ML-r2SCAN gives Y3RhSi3 (C2/m) a Debye-averaged speed of sound of 4.0 km/s.
ML-r2SCAN+rVV10 with HSE06 band edges predicts that the SnTe(110)/RbBr(100) heterojunction has an electron barrier from the substrate into the film of -2.4 eV.
ML-r2SCAN gives HfH (hafnium hydride) (P63/mmc) a universal anisotropy factor A_U of 0.6.
ML-r2SCAN predicts that the Ru-Mg compound RuMg4 (I4/mmm) has a bulk modulus (K) of 53 GPa.